Properties predicted by machine learning for real and hypothetical materials

ML-r²SCAN predicts that GaSbO (P4/nmm) has a magnetic moment of 0.000 μB per atom.